According to ML-HSE, Mg3Mn2FeGe3 in Pm has a predicted bandgap energy of 0.0 eV.
At the ML-HSE level, C22H18CuN10O14Se4 in P-1 shows a predicted bandgap energy of 2.9 eV.
At the ML-HSE level, Sc3AgO in Imma shows a predicted bandgap energy of 0.0 eV.
At the ML-DD-r2SCANH with spin-orbit coupling level, RaLa4Si3O13 in P21/m shows a predicted bandgap energy of 7.8 eV.
At the ML-HSE level, Ca2BeSbP in Cmc21 shows a predicted bandgap energy of 0.7 eV.
According to ML-HSE, La5InTe4 in I4/m has a predicted bandgap energy of 0.0 eV.
According to ML-HSE06+D3, P6F6 in P21/c has a predicted bandgap energy of 2.7 eV.
According to ML-HSE, Cs2LaEu2BW4O19 in Cm has a predicted bandgap energy of 3.3 eV.